Surrogate-model predictions

Task: estimate the ML-estimated hybrid DFT (HSE06) result for I on O's site next to Li on Hf's site in HfZrO4 (Pc) (an ordered alloy).
Answer: association energy (> 0 is attractive) for Fermi energy at the conduction band edge 0.7 eV

Task: estimate the ML-estimated DFT (r2SCAN) result for vanadium migration by the interstitial mechanism in Cu2O (Pn-3m) (cuprite, charge 0).
Answer: migration barrier 0.69 eV

Task: estimate the surrogate DFT (r2SCAN) result for Co hopping between interstitial positions in Si (silicon) (Fd-3m) (diamond-cubic, q = +3).
Answer: migration barrier 1.05 eV

Q: What does surrogate DFT (r2SCAN) give for Ge hopping between interstitial positions in LaAlO₃ (LAO) (R-3c) (rhombohedral, q = +4)?
A: The migration barrier is 2 eV.

Task: estimate the surrogate DFT (r2SCAN) result for Ge hopping between interstitial positions in ZrO₂ (zirconium dioxide) (P4₂/nmc) (tetragonal, q = 0).
Answer: migration barrier 1.27 eV

Q: What does ML-predicted hybrid DFT (HSE06) give for Pt hopping between interstitial positions in InGaZnO₄ (IGZO) (P2/m) (ordered crystalline, q = +4)?
A: The migration barrier is 2.09 eV.

Task: estimate the surrogate DFT (r2SCAN) result for Fe hopping between interstitial positions in HfO₂ (hafnia) (Pca2₁) (polar orthorhombic, q = +2).
Answer: migration barrier 2.66 eV

Task: estimate the surrogate hybrid DFT (HSE06) result for the Mo_In–Niᵢ pair in bixbyite indium(III) oxide (Ia-3).
Answer: association energy (> 0 is attractive) for (Mo_In–Niᵢ)⁰ from Mo_In¹⁺ + Niᵢ⁰ + e⁻ 0.28 eV

Task: estimate the ML-predicted hybrid DFT (HSE06) result for C on N's site next to Zn on B's site in BN (F-43m).
Answer: association energy (> 0 is attractive) for Fermi energy at the conduction band edge -1.56 eV

Task: estimate the surrogate hybrid DFT (HSE06) result for the Ge_La–Nᵢ pair in hexagonal lanthana (P-3m1).
Answer: association energy (> 0 is attractive) for neutral defects 2.46 eV

Task: estimate the ML-hybrid DFT (HSE06) result for the N_O–Naᵢ pair in wurtzite zinc oxide (P6₃mc) (remark: shallow levels aren't counted).
Answer: (4+/1+) thermodynamic transition level above the valence band edge 0.07 eV

Q: What does surrogate hybrid DFT (HSE06) give for Ag on Ga's site next to Ag on Ga's site in zinc-blende GaAs (F-43m) (remark: shallow levels aren't counted)?
A: The (3-/4-) thermodynamic transition level above the valence band edge is 1.35 eV.